Rough figures, taken from calculations and perturbed at random.

For the Cd-N pair (Cd_{Ga}–N_{P}) in zinc-blende gallium(III) phosphide, the pair binding energy for Cd_{Ga}⁻¹ + N_{P}⁰ ⇌ (Cd_{Ga}–N_{P})⁻¹ (energy cost of separating the pair) at the approximate DFT (r2SCAN) level of theory is 0.71 eV.
Checked the approximate DFT (r2SCAN) pair binding energy for O_{N}⁺¹ + V_{B}⁻¹ ⇌ (O_{N}–V_{B})⁰ (energy cost of separating the pair) for the O-vacancy pair (O_{N}–V_{B}) in h-boron nitride (remark: v_B can rearrange into a lower defect) and got about 3.3 eV.
According to approximate hybrid DFT (HSE06), the pair binding energy for EF at the VBM (energy cost of separating the pair) for the Al-vacancy pair (Al_{Mg}–V_{O}) in rock-salt magnesia equals -0.68 eV.
Here the pair binding energy for Al_{Ga}⁰ + C_{O}⁺² ⇌ (Al_{Ga}–C_{O})⁺² (energy cost of separating the pair) for the Al-C pair (Al_{Ga}–C_{O}) in monoclinic gallia (remark: Al_Ga–C_O(+2) has rearranged away from the named sites; the host may rearrange around Al_Ga–C_O(+2); the host may rearrange around C_O(+2)) is given by approximate hybrid DFT (HSE06) as about -0.08 eV.
For the Ge-C pair (Ge_{Si}–C_{i}) in 4H-carborundum, we find the approximate DFT (r2SCAN) pair binding energy for Ge_{Si}⁰ + C_{i}⁰ ⇌ (Ge_{Si}–C_{i})⁰ (energy cost of separating the pair) to be about 0.01 eV.
The value we adopt for the approximate hybrid DFT (HSE06) pair binding energy for EF at the VBM (energy cost of separating the pair) of the Li-W pair (Li_{Zn}–W_{In}) in monoclinic InGaZnO4 (indium gallium zinc oxide) (P2/m, no. 10, an ordered alloy) (remark: W_In(+3) may not be converged) is -0.02 eV.
[approximate hybrid DFT (HSE06)] The pair binding energy for F_{O}⁺¹ + Ti_{Mg}⁺¹ ⇌ (F_{O}–Ti_{Mg})⁺² (energy cost of separating the pair) for the F-Ti pair (F_{O}–Ti_{Mg}) in cubic MgO (magnesia) (Fm-3m, no. 225) is about -0.6 eV.
We report the approximate DFT (r2SCAN) pair binding energy for O_{P}⁺¹ + O_{P}⁺¹ ⇌ (O_{P}–O_{P})⁺² (energy cost of separating the pair) for O on P's site next to O on P's site in zinc-blende InP (F-43m) as about -0.36 eV.
Approximate DFT (r2SCAN) predicts the pair binding energy for Na_{Zn}⁻¹ + V_{Zn}⁻¹ ⇌ (Na_{Zn}–V_{Zn})⁻² (energy cost of separating the pair) for the Na-vacancy pair (Na_{Zn}–V_{Zn}) in B4 zinc(II) oxide (remark: a level of Na_Zn may be missing) to be -0.36 eV.
System: the Li-Zn pair (Li_{Zn}–Zn_{Ga}) in monoclinic InGaZnO4 (indium gallium zinc oxide) (P2/m, no. 10, an ordered alloy); functional: approximate hybrid DFT (HSE06); pair binding energy for Li_{Zn}⁰ + Zn_{Ga}⁰ ⇌ (Li_{Zn}–Zn_{Ga})⁰ (energy cost of separating the pair): about 0.15 eV.
